All results below come from a machine-learned surrogate that estimates what the named method would give; none is a calculation or measurement. Some random noise has been added.

The ML-r2SCAN number for the minimum segregation energy (interface minus semiconductor interior, at the most favourable site) of gold at an interstitial site in the interfacial region of Au/Ge(111) (remark: an idealized interface) is -1.67 eV.
Our ML-r2SCAN estimate of the segregation energy (negative when the best interface site is more stable than a site inside the semiconductor) for the W_i defect at the boundary between Si(111) and a film of Ru (hcp) (remark: an idealized interface) is about -2.44 eV.
ML-r2SCAN solute segregation energy (energy with the dopant at its preferred interface site less that with it in the semiconductor) for sulfur at a site normally held by Ge at the a-Al2Si2O7/Ge(100) interface (remark: an idealized interface; a learned potential made the glass): -2.73 eV.
Within ML-r2SCAN, the segregation energy (negative when the best interface site is more stable than a site inside the semiconductor) for tantalum at an interstitial site where PtSn2 meets Si(100) (remark: an idealized interface) comes to -1.59 eV.
System: the sulfur-on-Si substitution at the buried interface of Zr6FeAl2-covered Si(100) (remark: an idealized interface); functional: ML-r2SCAN; dopant segregation energy (positive if the dopant prefers the semiconductor interior to every interface site): about -3.6 eV.
The predicted interface segregation energy (referenced to the dopant inside the semiconductor, negative if the best interface site attracts it) for selenium at a site normally held by Si placed at the a-ZrO1.71N0.19-on-SiGe3(001) interface (remark: an idealized interface; a learned potential made the glass), using ML-r2SCAN, is -2.6 eV.
With the ML-r2SCAN functional, the segregation energy for tantalum at an interstitial site at the interface of Ge(100) with an overlayer of Pd (fcc) (remark: an idealized interface) works out to -3.2 eV.
Our ML-r2SCAN estimate of the interface segregation energy (referenced to the dopant inside the semiconductor, negative if the best interface site attracts it) for one sodium atom in an interstitial position in the interfacial region of Pt/Si(110) (remark: an idealized interface) is -2.78 eV.
With ML-r2SCAN, the bulk-to-interface transfer energy (dopant energy at the best interface site minus that in the semiconductor) for the Pb (fcc)/Si(111) interface with an interstitial silver atom (remark: an idealized interface) is -1.8 eV.
When a single tin atom replacing Ge at the junction of Ti and Ge(100) (remark: an idealized interface) is treated with ML-r2SCAN, the solute segregation energy (energy with the dopant at its preferred interface site less that with it in the semiconductor) is -0.4 eV.
The value we adopt for the ML-r2SCAN segregation energy (dopant energy at the best interface site minus that inside the semiconductor) of interstitial molybdenum at the boundary between Si(100) and a film of Mg (remark: an idealized interface) is -1.41 eV.
